# Output of a DFT surrogate for possibly hypothetical materials

ML-hybrid DFT (HSE06) run on Rb₂Fe₃S₄(011) surface (space group Ibam), from the bulk band edges finished: IP = 4.86 eV
ML-r2SCAN with HSE06 band edges run on CaTi₂O₅ (space group Pbam), nickel replacing titanium (Ni_Ti) (remark: further charges may be stable) finished: (+/0) charge transition level above the VBM = 0.99 eV